Predictions of a model fitted to DFT for possibly hypothetical materials:

Ti7Si2Sn14GeO48 (R3) was studied in an ML model of an optimally tuned hybrid with spin-orbit coupling, where its estimated band gap equals 4.74 eV. Ga1 Mn2 V1 (Cmcm) was studied in ML-GGA-PBEsol, where its formation energy equals -0.16 eV/atom. Hg22Al3Si24Ge47 (P2) was studied in ML-LAK, where its estimated band gap equals 0.00 eV. Mo2 O6 Ti1 V1 (R3) was studied in ML-HSE, where its electronic permittivity equals 7.25. TaLiSe (P4/nmm) was studied in ML-r2SCAN+rVV10, where its plasma frequency equals 2.75 eV. Na migration by the interstitial mechanism in K28Na14Zn4Ni2O27 (C222) (charge: 1, path: the easiest) was studied in ML-HSE06 on a learned potential's paths, where its migration barrier equals 0.49 eV. N6 Ti3 W1 (Cmc2_1) was studied in ML-r2SCANh, where its electronic permittivity equals 10.4. Within an ML model of the study of a defect (r2SCAN, against HSE06's band edges, with one trapped carrier's self-interaction removed), P on Si's site in Si3N4 (P31c) (remark: further charges may be stable) is found to have a defect's formation energy in mid-gap, under the growth that favours it of 1.37 eV. Cd7 Cu8 Mn1 O32 (P1) was studied in ML-r2SCAN+U+rVV10, where its shear modulus equals 37.0 GPa. Si64 Zr1 (P-43m) was studied in ML-r²SCAN, where its bulk modulus equals 94 GPa. Within ML-HSEsol, Se36 Th11 Ti1 Tl24 (Cm) is found to have a formation energy of -1.18 eV/atom. Ag1 Au1 La2 (Pmn2_1) was studied in ML-r²SCAN, where its plasma frequency equals 2.52 eV. a-Zr0.59Ti0.34La0.07O1.965 was studied in ML-r2SCAN+rVV10 (remark: a learned potential made the glass), where its density equals 5.09 g/cm³. Within ML-r2SCAN+rVV10, Cs2 Hf1 Te3 (001) (Cmcm) (from the bulk band edges) is found to have an ionization energy of 4.23 eV. Within ML-r2SCAN and HSE06, Ag1 Ca3 F24 Sn3 V1 (P-1) is found to have a static dielectric constant of 6.8. Within ML-r²SCAN, amorphous SiO2/HfO2 with an oxide layer of 50% Tm and 50% Y, at 3.6×10¹⁴ cations/cm² (remark: a learned potential made the glass; this method failed a lab check; the HfO2 is largely crystalline) is found to have a threshold shift of -0.318 V. Within ML-r2SCAN+rVV10, a rhombohedral LaAlO3(10-14)/HoHg(110) junction (remark: this method failed a lab check) is found to have a work of separation of 2.21 J/m². Within ML-r2SCAN+rVV10, 1L-MoSi2N4 in contact with TiC(100) is found to have a unrelaxed work of separation of 0.39 J/m². Within ML-r2SCAN with HSE06's shift, a-Hf0.58Y0.33Nb0.09O1.88 (remark: a learned potential made the glass; this method failed a lab check) is found to have an estimated Tauc gap of 4.62 eV. Within ML-r2SCAN+rVV10 with HSE06 band edges, the ScAl3N4(010) [wurtzite (11-20)]/PbO(100) heterointerface is found to have a valence offset (film less substrate) of -0.15 eV. crystalline Ir3ZrC4 on amorphous HfSiO4 with 7 O/nm² between them was studied in ML-r²SCAN (remark: a learned potential made the glass), where its unrelaxed work of separation equals 1.53 J/m². a-Ga0.2Sb0.08Te0.72 was studied in ML-r2SCAN+rVV10 (remark: a learned potential made the glass), where its density equals 5.55 g/cm³. a-P0.8Er0.2O2.3 in contact with 4H-SiC was studied in ML-r2SCAN with hybrid band edges (remark: a learned potential made the glass; this method failed a lab check; 4f levels left out), where its electron barrier equals 4.19 eV. Within ML-r2SCAN+rVV10, a hexagonal BN(0001)/Ag2BaSnS4(100) junction (remark: this method failed a lab check) is found to have a work of separation of 0.24 J/m². the a-SiO2/a-HfO2 heterostructure with a ternary oxide interlayer of 50 cation% Li and 50 cation% Mg was studied in ML-r²SCAN (remark: a learned potential made the glass; this method failed a lab check; the HfO2 is largely crystalline), where its threshold shift equals -0.658 V. the interface of β-(Al0.375Ga0.625)2O3 with β-Al0.75In0.25GaO3 grown on β-Al1.5In0.5O3(001) was studied in an ML model of a dielectric-dependent hybrid with spin–orbit coupling (remark: this method failed a lab check), where its electron barrier from the first layer into the second equals -0.20 eV. Ru4 Y5 (C2/m) was studied in ML-r²SCAN, where its plasma frequency equals 2.48 eV. HgBe2P3H3Te (Cmc21) was studied in ML-HSEsol, where its static dielectric constant equals 8.8. Br1 Cl7 Hg4 (P3m1) was studied in ML-r2SCAN+rVV10, where its mean electron effective mass equals 0.40 m_e. Within ML-RPBE, Al1 Ba1 O5 Ra2 (11-20) (R3m) is found to have an adsorption energy of O by RPBE of 1.73 eV. Within ML-r2SCAN+rVV10, AuScTe2 (Amm2) is found to have a formation energy of -0.81 eV/atom. The (100) surface of CsBi3O5 (P212121) was studied in ML-r²SCAN, where its ionization energy equals 4.69 eV.